# A fitted model's guesses for real and hypothetical materials (not simulated directly)

With ML-r2SCAN meta-GGA, we obtain for the (110) TlCuGeTe3 surface [P4cc, tetragonal] a surface energy of 0.18 J/m2.
Calculations on KTa(BO3)2 [Pa-3, cubic] with ML-r2SCAN meta-GGA yield a shear modulus of 36.2 GPa.
Calculations on MoCdTeO6 (2L) with ML-r²SCAN+rVV10 (remark: this method failed a lab check) yield a work of separation of 0.552 J/m².
With ML-r2SCAN meta-GGA, we obtain for amorphous Si7N3 (2.615 g/cc) (remark: a learned potential made the glass) a static dielectric constant of 14.6.
With ML-r2SCAN meta-GGA, we obtain for Nd3Si2O8Br [Pnma, orthorhombic] (T/K = 300) an isotopically pure lattice thermal conductivity of 2.12 W/(m K).
Calculations on AlN(10−10) (wurtzite type) covered by Rh(111) with ML-r²SCAN+rVV10 with HSE06 band edges yield an electron barrier of 3.43 eV.
With ML-r²SCAN+U, we obtain for Cs2WBr4F2 [C2/m, monoclinic] a formation energy of -1.89 eV/atom.
Calculations on amorphous Ta41Si21Hf20P18 oxide with ML-r2SCAN meta-GGA (remark: a learned potential made the glass) yield a static dielectric constant of 10.3.